Estimated by a model fitted to DFT

formula  symmetry  case  theory  remark  (+3/+1) level relative to the valence band maximum [eV]
monoclinic hafnium(IV) oxide  #14  Be incorporated on the Hf sublattice neighboring interstitial N  surrogate DFT-HSE06  shallow levels aren't counted  0.94